Surrogate-model predictions for materials that may not exist (not calculations)

Calculations on the Co(0001)/Ga2O3(100) (β-gallia structure) interface with ML-r2SCAN+rVV10 (remark: this method failed a lab check) yield a work of separation of 0.98 J/m². Calculations on the Zn(0001)/Ti-terminated PbTiO3(100) (tetragonal perovskite structure) interface with ML-r2SCAN+rVV10 (remark: this method failed a lab check) yield a work of separation of 0.71 J/m². Calculations on TiAl(101) on ScB2(10−11) (aluminium diboride structure) with ML-r2SCAN+rVV10 (remark: this method failed a lab check) yield a work of separation of 3.21 J/m². With ML-r2SCAN+rVV10, we obtain for the Mo(110)/W2B(101) (CuAl2 structure) interface (remark: this method failed a lab check) a work of separation of 5.43 J/m². Calculations on the Rh(001)/TaB(111) (CrB structure) interface with ML-r2SCAN+rVV10 (remark: this method failed a lab check) yield a work of separation of 5.53 J/m². Calculations on Nb(110) on Al-ended Ta2AlC(0001) (211 MAX structure) with ML-r2SCAN+rVV10 (remark: this method failed a lab check) yield a work of separation of 4.14 J/m². With ML-r2SCAN+rVV10, we obtain for the Ir(111)/LiYF4(101) (scheelite structure) interface (remark: this method failed a lab check) a work of separation of 0.49 J/m². With ML-r2SCAN+rVV10, we obtain for the Nb(110)/Mo-terminated MoC(0001) (tungsten carbide structure) interface (remark: this method failed a lab check) a work of separation of 4.95 J/m². Calculations on Re(0001) on V-ended SrVO3(001) (cubic perovskite structure) with ML-r2SCAN+rVV10 (remark: this method failed a lab check) yield a work of separation of 2.50 J/m². With ML-r2SCAN+rVV10, we obtain for the Ru(0001)/CaWO4(112) (scheelite structure) interface (remark: this method failed a lab check) a work of separation of 0.98 J/m². Calculations on the Pb(001)/YF3(111) (β-YF3 structure) interface with ML-r2SCAN+rVV10 (remark: this method failed a lab check) yield a work of separation of 0.30 J/m². Calculations on Zr(0001) on Nb-ended NbB2(0001) (aluminium diboride structure) with ML-r2SCAN+rVV10 (remark: this method failed a lab check) yield a work of separation of 4.56 J/m². Calculations on the TiN(001)/ThO2(111) (fluorite structure) interface with ML-r2SCAN+rVV10 (remark: this method failed a lab check) yield a work of separation of 0.82 J/m². With ML-r2SCAN+rVV10, we obtain for the Bi(0001)/LaAlO3(10−14) (rhombohedral perovskite structure) interface (remark: this method failed a lab check) a work of separation of 0.39 J/m². Calculations on the Y(0001)/ThO2(110) (fluorite structure) interface with ML-r2SCAN+rVV10 (remark: this method failed a lab check) yield a work of separation of 1.61 J/m². Calculations on the Fe(110)/Ta-terminated TaN(0001) (tungsten carbide structure) interface with ML-r2SCAN+rVV10 (remark: this method failed a lab check) yield a work of separation of 5.54 J/m².